Properties predicted by machine learning for known or invented materials (not simulated directly):

ML-r2SCAN with HSE06 band edges predicts that a Sc3In/SiGe (100) stack (remark: this method failed a lab check) has an electron Schottky barrier of 0.29 eV.

ML-r²SCAN gives Y12Hf2Zr3Ag15Ir6 [Cm, No. 8] an estimated VBM–CBM gap of 0.00 eV.

ML-r²SCAN predicts that the (100) surface of K7NaTa8O16F16 [P1, No. 1] has an E_surf of 0.38 J/m2.

ML-r²SCAN predicts that SrZr35Zn9Sb9As7 [P3m1, No. 156] has an estimated VBM–CBM gap of 0.00 eV.

ML-r²SCAN predicts that the dilute limit of Ta doping in indium [Fm-3m, No. 225] has an enthalpy of solution from the pure element of 1.82 eV.

ML-HSE06 + SOC predicts that the GaAs–HgxMg1−xS (x = 0.0625) heterointerface grown on GaAs(001) (remark: this method failed a lab check) has a conduction band offset (Hg0.0625Mg0.9375S relative to GaAs) of 0.19 eV.

ML-r²SCAN gives the (0001) surface of Zr2Mn4Fe3Os3 [P-3m1, No. 164] a work function φ of 3.78 eV.

ML-r²SCAN predicts that HgBe4I10 [C2/m, No. 12] has a ΔH_f of -0.59 eV/atom.

ML-r²SCAN gives a film of Cu3Co on a-HfO2 (remark: a learned potential made the glass) a work of adhesion W_ad for rigid separation of 1.37 J/m2.

ML-HSE gives NH4TcO4 [I41/a, No. 88] a high-frequency dielectric constant of 2.86.

ML-r2SCAN+rVV10 gives C12H15ClN4O7 [P-1, No. 2] a hole effective mass m_p* of 11.8 m₀.

ML-r2SCAN+rVV10 with HSE06 band edges gives HfSiS/single-layer GeS (remark: this method failed a lab check) an electron Schottky barrier of 1.54 eV.

ML-r²SCAN gives Co9Ni3Pt7Rh3 [Pm, No. 6] a ΔH_f of -0.07 eV/atom.

ML-r2SCAN+rVV10 predicts that Hf–Sb–Te glass (10 at.% Hf, 10 at.% Sb and 80 at.% Te) (remark: a learned potential made the glass) has a mass density ρ_m of 6.02 g/cm3.

ML-r2SCAN+rVV10 with HSE06 band edges predicts that Cu2ZnGeTe4 (001) [I-4] on top of ZrGeO4 (112) [I41/a] has a valence band offset (Cu2ZnGeTe4 relative to ZrGeO4) of 3.50 eV.

ML-r2SCAN+rVV10 gives Rb2Zn2Br3F3 [C222, No. 21] a hole effective mass m_p* of 2.25 m₀.

ML-r2SCAN+rVV10 gives Al3Sc(111) on SnO(001) (litharge structure) (remark: this method failed a lab check) a reversible work per unit area to separate the interface into two free surfaces of 0.76 J/m2.

ML-r²SCAN predicts that gallium tribromide [P6/mmm, No. 191] has a hole effective mass m_p* of 2.02 m₀.

ML-r2SCAN+rVV10 gives RbK4CuAs2 [P63/mmc, No. 194] a hole effective mass m_p* of 3.9 m₀.

ML-r²SCAN gives SmInO3 [R-3, No. 148] (temperature: 300) an isotopically pure average lattice thermal conductivity at 300 K (r2SCAN, BTE) of 8.3 W/mK.

ML-r2SCAN with hybrid band edges predicts that the 3C-SiC–a-Pd0.7Zn0.3O1.7 interface (remark: a learned potential made the glass; this method failed a lab check) has an electron barrier height of 0.30 eV.

ML-r²SCAN gives Lu2O2Te [I4/mmm, No. 139] a static dielectric constant ε_0 of 26.6.

ML-r²SCAN gives the (20-1) surface of Sn(PO4)Cl [C2/c, No. 15] an ionization potential (IP) of 8.44 eV.

ML-r2SCAN+rVV10 gives the Sb–Ti antisite pair in Ti3Sb4 [I-43d, No. 220] (charge: 0) a swap energy ΔE_swap for two nearby atoms of 2.86 eV.